Machine-learning estimates, not calculations

We ran ML-estimated hybrid DFT (HSE06) on the (K_Hf–Mo_Hf) defect complex in m-HfO2 and found that its binding energy (positive if they attract) (between neutral defects) is 4.23 eV.
When the (C_Hf–Mn_i) defect complex in ordered Hf0.5Zr0.5O2 (Pc, #7) (an ordered alloy) is calculated with ML-estimated hybrid DFT (HSE06) (remark: shallow levels aren't counted), the transition level above valence band (+6/+5) is 0.56 eV.
We ran surrogate hybrid DFT (HSE06) on the (As_Ga–Mo_Ga) defect complex in wurtzite GaN (P6_3mc, #186) and found that its binding energy (positive if they attract) (Fermi level at mid-gap) is -0.62 eV.
We ran ML-predicted hybrid DFT (HSE06) on Si on Al's site next to Si on Al's site in alpha-Al2O3 (R-3c) (remark: shallow levels aren't counted) and found that its transition level above valence band (0/-2) is 6.9 eV.
When the (S_O–N_i) defect complex in β-Ga2O3 is calculated with ML-estimated hybrid DFT (HSE06), the binding energy (positive if they attract) (Fermi level at the host's own trapped hole's level) is -1.26 eV.
We ran surrogate hybrid DFT (HSE06) on the (Te_O–Li_i) defect complex in argutite (GeO2) (remark: shallow levels aren't counted) and found that its transition level above valence band (+2/+1) is 0.99 eV.
We ran ML-hybrid DFT (HSE06) on the (Se_O–Zr_In) defect complex in bixbyite In2O3 and found that its binding energy (positive if they attract) (Se_O(+6) + Zr_In(+1) → Se_O–Zr_In(+7)) is -1.62 eV.
We ran ML-estimated hybrid DFT (HSE06) on an oxygen substitutional on nitrogen complexed with a vanadium interstitial in hexagonal BN (remark: shallow levels aren't counted) and found that its transition level above valence band (0/-1) is 5.32 eV.
We ran ML-hybrid DFT (HSE06) on the (C_Se–Cl_Se) defect complex in zinc-blende ZnSe (F-43m, #216) and found that its binding energy (positive if they attract) (C_Se(-1) + Cl_Se(+1) → C_Se–Cl_Se(0)) is 0.54 eV.
We ran ML-estimated hybrid DFT (HSE06) on the (Mg_Zn–Nb_Zn) defect complex in B4 ZnO (remark: shallow levels aren't counted) and found that its transition level above valence band (+3/+2) is 1.51 eV.
We ran surrogate DFT (r2SCAN) on V_Zn-mediated Mg_Zn diffusion in zinc-blende ZnTe (2- charge state) and found that its migration barrier is 1.28 eV.
When the (Mn_Mo–Ta_Mo) defect complex in 2H-MoS2 is calculated with surrogate hybrid DFT (HSE06), the binding energy (positive if they attract) (between neutral defects) is 0.75 eV.
When Ag on Al's site next to Re on Al's site in wurtzite AlN (P63mc) is calculated with estimated hybrid DFT (HSE06), the binding energy (positive if they attract) (between neutral defects) is 4.2 eV.
When the (N_O–Sc_La) defect complex in rhombohedral LaAlO3 (R-3c, #167) is calculated with estimated hybrid DFT (HSE06) (remark: shallow levels aren't counted), the transition level above valence band (+5/+4) is 0.15 eV.
When V_Si-mediated Au_Si diffusion in 4H-SiC (1- charge state) is calculated with ML-DFT (r2SCAN), the migration barrier is 4.31 eV.
We ran surrogate hybrid DFT (HSE06) on the (Be_In–Si_P) defect complex in zinc-blende InP (remark: shallow levels aren't counted) and found that its transition level above valence band (+1/0) is 0.14 eV.
When F on O's site next to W on Hf's site in HfSiO4 (I41/amd) is calculated with ML-estimated hybrid DFT (HSE06) (remark: shallow levels aren't counted), the transition level above valence band (-3/-4) is 6.72 eV.
When the (F_O–Se_O) defect complex in Si2N2O (Cmc2_1, #36) is calculated with surrogate hybrid DFT (HSE06) (remark: shallow levels aren't counted), the transition level above valence band (+2/+1) is 0.44 eV.
We ran estimated hybrid DFT (HSE06) on the (Bi_Ge–Cl_Ge) defect complex in diamond-cubic Ge (Fd-3m, #227) and found that its binding energy (positive if they attract) (between neutral defects) is 1.43 eV.
We ran ML-hybrid DFT (HSE06) on a lithium interstitial complexed with a vanadium interstitial in beta-Si3N4 (remark: shallow levels aren't counted) and found that its transition level above valence band (+1/0) is 3.74 eV.
We ran surrogate hybrid DFT (HSE06) on the (Na_Ga–V_Ga) defect complex in InGaZnO4 (P2/m, #10) (an ordered alloy) and found that its binding energy (positive if they attract) (Na_Ga(-2) + v_Ga(0) → Na_Ga–v_Ga(-2)) is 0.82 eV.
We ran surrogate hybrid DFT (HSE06) on La on Sc's site next to a vacancy of Sc in cubic Sc2O3 (Ia-3) and found that its binding energy (positive if they attract) (La_Sc(0) + v_Sc(+1) → La_Sc–v_Sc(+1)) is 0.85 eV.
We ran ML-estimated DFT (r2SCAN) on Pd migration by the interstitial mechanism in Y3Al5O12 (Ia-3d) (garnet, charge +2) and found that its migration barrier is 0.96 eV.
We ran ML-estimated hybrid DFT (HSE06) on the (Al_Mg–Cl_O) defect complex in MgO (Fm-3m, #225) and found that its binding energy (positive if they attract) (Al_Mg(+1) + Cl_O(+1) + 2 e⁻ → Al_Mg–Cl_O(0)) is 0.34 eV.
We ran surrogate hybrid DFT (HSE06) on the (W_Ga–W_In) defect complex in CuAu-I ordered In0.5Ga0.5As (an ordered alloy) and found that its binding energy (positive if they attract) (between neutral defects) is -0.02 eV.
We ran ML-estimated hybrid DFT (HSE06) on the (Ag_La–Re_La) defect complex in hexagonal La2O3 (P-3m1, #164) (remark: shallow levels aren't counted) and found that its transition level above valence band (-3/-4) is 4.85 eV.
We ran ML-estimated hybrid DFT (HSE06) on aluminum interstitial migration in tetragonal ZrO2 (1+ charge state) and found that its migration barrier is 1.75 eV.
When the (Al_Cd–C_i) defect complex in zinc-blende CdTe is calculated with ML-estimated hybrid DFT (HSE06), the binding energy (positive if they attract) (Al_Cd(+1) + C_i(0) → Al_Cd–C_i(+1)) is 0.41 eV.
When the (Al_Zn–Sn_Zn) defect complex in zinc-blende ZnS is calculated with surrogate hybrid DFT (HSE06) (remark: shallow levels aren't counted), the transition level below conduction band (+1/-1) is 0.42 eV.
We ran ML-predicted hybrid DFT (HSE06) on the (S_C–Cr_i) defect complex in diamond (C) (remark: shallow levels aren't counted) and found that its transition level below conduction band (+3/+2) is 4.91 eV.
When the (La_Ge–Sb_Si) defect complex in zinc-blende Si0.5Ge0.5 (an ordered alloy) is calculated with ML-estimated hybrid DFT (HSE06), the binding energy (positive if they attract) (La_Ge(+1) + Sb_Si(+1) → La_Ge–Sb_Si(+2)) is 0.13 eV.
We ran ML-hybrid DFT (HSE06) on the (Mo_Ti–V_O) defect complex in rutile TiO2 (P4_2/mnm, #136) and found that its binding energy (positive if they attract) (Mo_Ti(0) + v_O(0) → Mo_Ti–v_O(0)) is 0.34 eV.